Values estimated by a neural network for materials that may not exist:

Q: What does ML-r²SCAN give for amorphous Ga72Sr28 oxynitride with 10% N (remark: a learned potential made the glass)?
A: The predicted gap with tail states is 2.87 eV.

Q: What does ML-r²SCAN give for melt-quenched amorphous Si0.75Mg0.16Sr0.09O0.912N0.559 (remark: a learned potential made the glass)?
A: The predicted gap with tail states is 3.43 eV.

Task: estimate the ML-r²SCAN+D3 result for melt-quenched amorphous As39Ge17Se38Te6 (remark: a learned potential made the glass).
Answer: predicted gap without tail states 1.45 eV

Task: estimate the ML-r²SCAN result for melt-quenched amorphous 82.6SiO2-8.7Ta2O5-8.7TiO2 (mol%) (remark: a learned potential made the glass).
Answer: predicted gap with tail states 3.92 eV

Task: estimate the ML-r²SCAN result for melt-quenched amorphous 81.7SiO2-18.3Sc2O3 (mol%) (remark: a learned potential made the glass).
Answer: predicted gap with tail states 4.33 eV

Q: What does ML-HSE06 give for melt-quenched amorphous Ge28As23Se40Ga9 (remark: a learned potential made the glass)?
A: The predicted gap without tail states is 1.86 eV.

Task: estimate the ML-HSE06 result for melt-quenched amorphous As16Ge7Se77 (remark: a learned potential made the glass).
Answer: predicted gap without tail states 2.25 eV

Q: What does ML-r²SCAN give for amorphous Si73Ta16Y11 oxynitride with 23% N (remark: a learned potential made the glass)?
A: The predicted gap with tail states is 2.86 eV.

Task: estimate the ML-r²SCAN result for melt-quenched amorphous 92.5SiO2-4.8Al2O3-2.7Ta2O5 (mol%) (remark: a learned potential made the glass).
Answer: predicted gap with tail states 4.46 eV

Task: estimate the ML-r²SCAN result for melt-quenched amorphous 90.7SiO2-9.3Ta2O5 (mol%) (remark: a learned potential made the glass).
Answer: predicted gap with tail states 4.41 eV

Q: What does ML-HSE06 give for melt-quenched amorphous As37Sb10Se53 (remark: a learned potential made the glass)?
A: The predicted gap without tail states is 2.05 eV.

Q: What does ML-HSE06 give for melt-quenched amorphous Si13Se77Te10 (remark: a learned potential made the glass)?
A: The predicted gap without tail states is 2.11 eV.

Task: estimate the ML-r²SCAN result for melt-quenched amorphous Si0.61Ti0.34La0.05O1.364N0.407 (remark: a learned potential made the glass).
Answer: predicted gap with tail states 2.14 eV

Q: What does ML-HSE06 give for melt-quenched amorphous Si0.51Y0.49O1.528N0.151 (remark: a learned potential made the glass)?
A: The predicted gap with tail states is 4.98 eV.

Q: What does ML-HSE06 give for amorphous Sc72Ge17Ti11 oxide (remark: a learned potential made the glass)?
A: The predicted gap with tail states is 4.71 eV.

Task: estimate the ML-r²SCAN result for melt-quenched amorphous 67.5SiO2-18.3Al2O3-14.2TiO2 (mol%) (remark: a learned potential made the glass).
Answer: predicted gap with tail states 3.14 eV

Q: What does ML-r²SCAN+D3 give for melt-quenched amorphous Al6Ge6Se88 (remark: a learned potential made the glass)?
A: The predicted gap without tail states is 1.61 eV.

Task: estimate the ML-HSE06 result for amorphous Te95Y5 oxynitride with 35% N (remark: a learned potential made the glass).
Answer: predicted gap with tail states 2.58 eV

Task: estimate the ML-r²SCAN+D3 result for melt-quenched amorphous Ge22Si9Te69 (remark: a learned potential made the glass).
Answer: predicted gap without tail states 0.98 eV

Task: estimate the ML-HSE06 result for amorphous Ti41Al37Si11La11 oxide (remark: a learned potential made the glass).
Answer: predicted gap with tail states 4.46 eV

Q: What does ML-r²SCAN+D3 give for melt-quenched amorphous Ge15Ga7S68Se10 (remark: a learned potential made the glass)?
A: The predicted gap without tail states is 1.98 eV.

Q: What does ML-HSE06 give for melt-quenched amorphous 92Ga2O3-8Ta2O5 (mol%) (remark: a learned potential made the glass)?
A: The predicted gap with tail states is 4.25 eV.

Task: estimate the ML-r²SCAN+D3 result for amorphous Sb30S58Ga12 (remark: a learned potential made the glass).
Answer: predicted gap without tail states 1.69 eV

Q: What does ML-HSE06 give for melt-quenched amorphous Sr0.52Si0.48O1.229N0.168 (remark: a learned potential made the glass)?
A: The predicted gap with tail states is 4.33 eV.